# A fitted model's guesses for real and hypothetical materials (not first-principles results)

CaMo3O6(PO4)2 (P21/m)
functional: ML-r²SCAN+U and HSE06
static k value: 10.2